Estimates, from a fitted model

For each compound: ML-estimated average volume per atom [Å³]; ML-estimated highest optical phonon frequency [wavenumbers]; ML-estimated energy of formation [eV/atom]; ML-estimated thermal conductivity λ [W/(m K)]
CuHgClO | 18.8 620 -0.64 1.1
LiFeAs2O7 | 11.9 990 -1.7 4.2
Na5Pr4Si4S16F | 23 560 -1.7 1.0
SrLa$_{0.02}$Sm$_{1.98}$Se$_4$ | 27 200 -2.2 1.3
C$_6$CaN$_6$O$_6$Sr$_2$ | 11.6 1700 -1.3 3.2
Zn3Sb2S8 (space group R-3c) | 23 400 -0.55 1.4
Ag$_6$BiSe$_6$ | 23 200 -0.15 0.23
RbSeF5 (space group Pnma) | 17.5 620 -2.2 0.70
EuBi$_4$Pb$_2$S$_9$ | 25 280 -0.64 0.65
Ti4V5Al3 | 15.4 360 -0.24 16
MnCdGe | 18.1 240 -0.07 5.3
H$_6$SC$_7$NFO$_4$ | 10.5 3300 -0.47 1.7
NaGaMoS$_4$O$_{17}$ | 13.5 1300 -1.7 2.3
Pd$_3$Sb$_2$ | 18.1 200 -0.52 15
Li$_2$Lu$_2$Ge$_3$ (space group Cmcm) | 18.4 370 -0.68 9
BaAl$_{1.96}$Eu$_{0.04}$Si$_3$N$_4$O$_4$ | 13.1 1200 -2.4 4.4
BaAl2Si2H12O14 | 9.0 3200 -2.0 1.5
TeSnCClN | 26 1700 -0.11 1.3
Cs$_2$ScBr$_5$ | 37 250 -2.1 0.56
KGa3Se2O6F6 | 13.9 860 -2.1 1.8
Zr$_2$Ni$_4$As$_3$ | 14.4 290 -0.79 3.4
Na2GeBr6 | 31 260 -1.2 0.63
SeVTeO$_7$ | 14.0 990 -1.4 1.6
Ca$_2$Pt$_{12}$P$_7$ | 16.2 420 -0.69 10